Machine-learning estimates, not calculations

[ML-HSE06] ZnO, Fe_Zn-Sn_Zn complex: association energy for Fe_Zn⁰ + Sn_Zn⁺¹ ⇌ (Fe_Zn–Sn_Zn)⁺¹ (positive means attraction) = 0.14 eV
[ML-HSE06] h-BN (P6₃/mmc), C_B-Cuᵢ complex: association energy for C_B⁰ + Cuᵢ⁻¹ ⇌ (C_B–Cuᵢ)⁻¹ (positive means attraction) = 1.4 eV
[estimated HSE06] sinoite (Si₂N₂O), N_Si-Na_Si complex (remark: shallow levels aren't counted): (-1/-2) charge transition level above the VBM = 2.58 eV
[ML-estimated HSE06] Si₃N₄ (P6₃/m), interstitial Ta diffusion, β-phase, q=+3: migration barrier = 1.09 eV
[surrogate HSE06] antiferrodistortive SrTiO₃, P_O-Sn_Sr complex: association energy for P_O⁻¹ + Sn_Sr⁰ ⇌ (P_O–Sn_Sr)⁻¹ (positive means attraction) = 0.64 eV
[surrogate HSE06] theta-Al₂O₃, Li_Al-v_Al complex (remark: shallow levels aren't counted): (+2/+1) charge transition level below the CBM = 6.51 eV
[estimated HSE06] 4H-SiC (P6₃mc), Cl_C-F_C complex: association energy for neutral defects (positive means attraction) = 1.91 eV
[surrogate r2SCAN] MgO, interstitial C diffusion, q=-2: migration barrier = 2.17 eV
[ML-predicted HSE06] cubic Y₂O₃, B_Y-P_Y complex (remark: shallow levels aren't counted): (+3/+2) charge transition level above the VBM = 0.63 eV
[estimated HSE06] 2H-MoS₂, Hf_Mo-P_Mo complex (remark: shallow levels aren't counted): (0/-1) charge transition level above the VBM = 0.07 eV
[ML-HSE06] InGaZnO₄ (P2/m), La_In-N_O complex, long-range-ordered alloy: association energy for La_In⁰ + N_O⁺⁵ ⇌ (La_In–N_O)⁺⁵ (positive means attraction) = -0.18 eV
[ML-predicted HSE06] zinc-blende CdTe (F-43m), Fe on Cd's site next to W on Cd's site: association energy for neutral defects (positive means attraction) = 0.13 eV
[estimated r2SCAN] BeO (P6₃mc), interstitial Sr diffusion, wurtzite, q=+2: migration barrier = 1.43 eV
[ML-estimated HSE06] hafnon (HfSiO₄), N_O-Se_O complex: association energy for Fermi energy at mid-gap (positive means attraction) = 0.09 eV
[ML-predicted HSE06] beta-Ga2O3 (C2/m), Sn on Ga's site next to interstitial Cr: association energy for Sn_Ga⁺¹ + Crᵢ⁺² ⇌ (Sn_Ga–Crᵢ)⁺³ (positive means attraction) = -0.86 eV
[surrogate HSE06] rhombohedral LaAlO₃ (R3̄c), pair made of a substitutional Y impurity at the Al site and a vanadium interstitial defect: association energy for Y_Al⁰ + vanadiumᵢ⁻¹ ⇌ (Y_Al–vanadiumᵢ)⁻¹ (positive means attraction) = 0.43 eV
[ML-HSE06] Si, In_Si-Na_Si complex: association energy for Fermi energy at mid-gap (positive means attraction) = 1.06 eV
[ML-HSE06] YF₃ (Pnma), interstitial Ta diffusion, orthorhombic, q=+2: migration barrier = 1.72 eV
[estimated HSE06] monoclinic HfO₂ (P2₁/c), Coᵢ-Oᵢ complex (remark: shallow levels aren't counted): (+2/+1) charge transition level below the CBM = 3.98 eV
[estimated HSE06] GaN, pair made of a missing N atom and a vanadium interstitial defect: association energy for neutral defects (positive means attraction) = 2.63 eV
[ML-estimated HSE06] HfZrO₄ (Pc), Mg_Hf-Hᵢ complex, long-range-ordered alloy: association energy for Mg_Hf⁻² + Hᵢ⁻¹ ⇌ (Mg_Hf–Hᵢ)⁻³ (positive means attraction) = -0.03 eV
[ML-estimated HSE06] InP (F-43m), Ge migration by the interstitial mechanism, zinc-blende, charge 0: migration barrier = 0.87 eV
[estimated r2SCAN] GeO₂ (P3₁21), interstitial Mo diffusion, α-quartz, q=+1: migration barrier = 0.77 eV
[surrogate HSE06] m-ZrO₂, Cu_Zr-Cᵢ complex (remark: shallow levels aren't counted): (-1/-2) charge transition level above the VBM = 3.57 eV
[ML-estimated HSE06] GaAs, Ga_As-Y_Ga complex: association energy for Ga_As⁻¹ + Y_Ga⁰ ⇌ (Ga_As–Y_Ga)⁻¹ (positive means attraction) = 0.15 eV
[ML-estimated HSE06] rutile SnO₂ (P4₂/mnm), C_O-Ca_Sn complex: association energy for C_O⁺⁶ + Ca_Sn⁻² ⇌ (C_O–Ca_Sn)⁺⁴ (positive means attraction) = 5.22 eV
[ML-predicted r2SCAN] Ge, interstitial Ta diffusion, q=0: migration barrier = 1.78 eV
[ML-predicted HSE06] α-quartz SiO₂ (P3₂21), Y_Si-v_Si complex: association energy for Y_Si⁻¹ + v_Si⁻¹ ⇌ (Y_Si–v_Si)⁻² (positive means attraction) = 2.99 eV
[ML-estimated r2SCAN] CoSi₂ (Fm3̄m), Cd–vacancy pair moving on the Si sublattice, fluorite-type: migration barrier = 1.98 eV
[ML-HSE06] anatase TiO₂, Ge_Ti-I_O complex: association energy for neutral defects (positive means attraction) = 0.23 eV
[surrogate HSE06] cubic ZnS, v_S-Mnᵢ complex: association energy for Fermi energy at the valence band edge (positive means attraction) = -1.31 eV
[surrogate r2SCAN] C (Fd3̄m), interstitial As diffusion, diamond-cubic, q=+1: migration barrier = 4.01 eV